Surrogate-model predictions

* P4/nmm PaAs2(001) on Ia-3 Mg3P2(100): surrogate r2SCAN+rVV10 (remark: this method failed a lab check: work of separation) work of separation (WoS) 0.98 J/m²
* rhombohedral RbLuSe2 (10-14)/orthorhombic GdAlO3 (001) stack: surrogate r2SCAN+rVV10 work of separation (WoS) 0.95 J/m²
* hexagonal Tm (10-10)/body-centered cubic Ta (110) stack: surrogate r2SCAN+rVV10 work of separation (WoS) 3.2 J/m²
* P-31c Ti3O(10-10) on P4/mmm FePt(101): surrogate r2SCAN+rVV10 work of separation (WoS) 3.94 J/m²